Machine-learning estimates, not calculations

Within surrogate HSE06, Cu on Hf's site next to interstitial H in monoclinic HfO2 (P21/c) (remark: shallow levels aren't counted) is found to have a transition level above valence band (-1/-2) of 2.77 eV. Bi in place of one Si atom next to a N_C substitution in 3C-SiC was studied in ML-HSE06, where its binding energy evaluated at the conduction band's bottom equals 0.44 eV.